Machine-learning estimates, not calculations

Calculations on an interstitial Be atom immediately neighbouring P substituting for O in polar orthorhombic HfO2 with estimated HSE06 (remark: shallow levels aren't counted) yield a transition level above valence band (+3/+1) of 2.15 eV.
Calculations on an extra, interstitial Be atom beside Sn at a Ga site in alpha-GaN with estimated HSE06 yield a neutral binding energy of 0.06 eV.
With ML-estimated HSE06, we obtain for the nearest-neighbour configuration of one Mn atom in place of a host Al atom and Ge occupying one Al site in w-AlN (remark: shallow levels aren't counted) a charge transition level (+3/+2) below the conduction band minimum of 5.52 eV.
Calculations on Mn on Al's site next to Sr on Al's site in alpha-Al2O3 (R-3c) with ML-predicted HSE06 yield a binding energy when E_F lies at mid-gap of -0.13 eV.